Predictions of a model fitted to DFT

When Pd3Au4 (space group C2/m) is calculated with ML-DFT (r2SCAN), the formation energy is -0.09 eV per atom. When CuGeFO5 (space group C2/c) is calculated with ML-DFT (r2SCAN), the formation energy is -1.04 eV per atom. When monoclinic Sr4GeF4 (space group C2/m, No. 12) is calculated with ML-r²SCAN+rVV10, the formation energy is -2.99 eV per atom. When orthorhombic KZnFe2(PO4)3 (space group P2_12_12_1, No. 19) is calculated with ML-r²SCAN+U, the formation energy is -2.27 eV per atom.